Approximate values: calculated results with some random noise added.

System: the Be(Al)-Y(Al) associate in wurtzite aluminum nitride (P6_3mc); functional: approximate DFT-r2SCAN; transition level ε(0/-1) measured from the VBM: 0.36 eV.
Property: transition level ε(-3/-4) measured from the VBM; system: the Mg(Al)-V(Al) associate in w-aluminum nitride (remark: Mg_Al–v_Al(-4) may not be converged; Mg_Al–v_Al can rearrange into a lower defect); approximate DFT-HSE06 value: 3.0 eV.
The approximate DFT-r2SCAN transition level ε(+3/+2) measured from the VBM for the Al(Y)-Ge(Y) associate in C-type yttrium(III) oxide (remark: the host may rearrange around Al_Y–Ge_Y(+3)) is about 0.0 eV.
With approximate DFT-r2SCAN, the transition level ε(+5/+3) measured from the VBM for the N(O)-Ti(Hf) associate in ordered Hf0.5Zr0.5O2 (Pc, alloy in an ordered configuration) (remark: the host may rearrange around N_O–Ti_Hf(+5)) is 0.50 eV.
Applied to Mg on Si's site next to Ti on Si's site in 4H-SiC (P63mc), approximate DFT-HSE06 gives the transition level ε(+1/0) measured from the VBM as 0.31 eV.
Approximate DFT-HSE06 | the S(N)-V(B) associate in zinc blende boron nitride (remark: S_N–v_B(0) has rearranged away from the named sites) | transition level ε(0/-1) measured from the VBM | about 2.57 eV
When the Y(Ca)-H(i) associate in fluorite calcium fluoride (remark: the host may rearrange around Y_Ca–H_i(-1)) is treated with approximate DFT-r2SCAN, the transition level ε(0/-1) measured from the VBM is about 7.4 eV.
Entry for the C(O)-N(O) associate in monoclinic zirconium oxide (remark: a level of C_O–N_O may be missing): approximate PBE0 transition level ε(+5/+3) measured from the VBM = about 2.90 eV.
If you need the transition level ε(-1/-3) measured from the VBM for the Ge(Si)-Ti(Si) associate in β-silicon nitride (remark: Ge_Si–Ti_Si(-3) has rearranged away from the named sites; some electrons of Ge_Si–Ti_Si(-3) may be the host's own), approximate PBE0 gives 5.72 eV.
